Q: What does ML-DFT-r2SCAN give for melt-quenched amorphous Hf-Ta-O (cation ratio Hf:Ta = 77:23) (remark: a learned potential made the glass)?
A: The static relative permittivity is 19.3.

Task: estimate the ML-DFT-r2SCAN result for amorphous Mg73Co14Zr13 oxide (remark: a learned potential made the glass).
Answer: static relative permittivity 12.9

Q: What does ML-DFT-r2SCAN give for melt-quenched amorphous Al23La19.6O44.2N13.2 (remark: a learned potential made the glass)?
A: The static relative permittivity is 17.9.

Task: estimate the ML-DFT-r2SCAN result for melt-quenched amorphous Si28.4Al10.5O38.5N22.6 (remark: a learned potential made the glass).
Answer: static relative permittivity 6.68